Estimated by a model fitted to DFT

We ran ML-estimated HSE06 on Cr in an interstitial position paired with a Ti-on-Ga substitution (Crᵢ–Ti_Ga) in monoclinic gallium oxide (remark: shallow levels aren't counted) and found that its ε(3+/2+) − Ev is 2.42 eV. We ran estimated HSE06 on Li in an interstitial position paired with Cu in an interstitial position (Liᵢ–Cuᵢ) in polar orthorhombic hafnium oxide [Pca2₁, orthorhombic] (remark: shallow levels aren't counted) and found that its ε(4+/3+) − Ev is 0.51 eV. We ran surrogate HSE06 on a Sr-on-C substitution paired with a Bi-on-C substitution (Sr_C–Bi_C) in beta-silicon carbide (remark: shallow levels aren't counted) and found that its ε(1+/0) − Ev is 1.56 eV. We ran ML-predicted HSE06 on a Mg-on-Si substitution paired with a Li-on-Si substitution (Mg_Si–Li_Si) in alpha-quartz silica [P3₂21, trigonal] (remark: shallow levels aren't counted) and found that its ε(1+/0) − Ev is 1.52 eV. We ran ML-estimated HSE06 on Be in an interstitial position paired with a Ta-on-Ga substitution (Beᵢ–Ta_Ga) in ZB gallium arsenide and found that its binding energy of the complex for EF at the VBM (positive if bound) is -1.09 eV. When Ge on B's site next to Sn on B's site in BN [F-43m] is calculated with ML-HSE06, the binding energy of the complex for neutral defects (positive if bound) is 1.41 eV. We ran ML-HSE06 on Be in an interstitial position paired with a Sc-on-Zr substitution (Beᵢ–Sc_Zr) in m-zirconia (remark: shallow levels aren't counted) and found that its ε(1+/1-) − Ev is 4.55 eV. When a Ta-on-Al substitution paired with a Fe-on-Al substitution (Ta_Al–Fe_Al) in alpha-alumina [R-3c, rhombohedral] is calculated with ML-HSE06, the binding energy of the complex for Fe_Al (q = 0) + Ta_Al (q = +2) → (Fe_Al–Ta_Al) (q = +2) (positive if bound) is 0.14 eV. We ran ML-estimated HSE06 on H in an interstitial position paired with Fe in an interstitial position (Hᵢ–Feᵢ) in wurtzite gallium nitride and found that its binding energy of the complex for Feᵢ (q = +1) + Hᵢ (q = -1) → (Feᵢ–Hᵢ) (q = 0) (positive if bound) is 1.4 eV. When an Y-on-Si substitution paired with a Li-on-Si substitution (Y_Si–Li_Si) in β-silicon nitride [P6₃/m, hexagonal] is calculated with ML-HSE06 (remark: shallow levels aren't counted), the ε(3-/4-) − Ev is 3.53 eV. When Cl in an interstitial position paired with a Si-on-Ca substitution (Clᵢ–Si_Ca) in fluorite calcium fluoride is calculated with ML-estimated HSE06, the binding energy of the complex for Si_Ca (q = 0) + Clᵢ (q = -1) → (Si_Ca–Clᵢ) (q = -1) (positive if bound) is 1.21 eV. When C in an interstitial position paired with a N-on-O substitution (Cᵢ–N_O) in rutile germanium dioxide [P4₂/mnm, tetragonal] is calculated with estimated HSE06 (remark: shallow levels aren't counted), the ε(1+/0) − Ev is 3.12 eV. We ran ML-estimated HSE06 on Ni in an interstitial position paired with a N-on-O substitution (Niᵢ–N_O) in rutile tin dioxide (remark: shallow levels aren't counted) and found that its ε(5+/3+) − Ev is 0.04 eV. When a Cl-on-N substitution paired with a C-on-Al substitution (Cl_N–C_Al) in wurtzite aluminum nitride is calculated with ML-estimated HSE06, the binding energy of the complex for C_Al (q = 0) + Cl_N (q = +2) → (C_Al–Cl_N) (q = +2) (positive if bound) is 1.82 eV. We ran ML-HSE06 on a S-on-O substitution paired with an Al-on-Mg substitution (S_O–Al_Mg) in MgO (magnesium oxide) [Fm-3m, cubic] and found that its binding energy of the complex for Al_Mg (q = +1) + S_O (q = +2) → (Al_Mg–S_O) (q = +3) (positive if bound) is -0.57 eV. When a Zn-on-Hf substitution paired with a Mo-on-Hf substitution (Zn_Hf–Mo_Hf) in HfSiO₄ (hafnium silicate) [I4₁/amd, tetragonal] is calculated with ML-HSE06 (remark: shallow levels aren't counted), the ε(1+/0) − Ev is 0.64 eV.